ML-r2SCAN meta-GGA predicts that Li₃Be₂(PO₄)F₄ (P-4, no. 81) has an estimated energy gap of 7.46 eV.

ML-r2SCANh gives PbZr(BO₃)₂ (R-3c, no. 167) an estimated energy gap of 5.28 eV.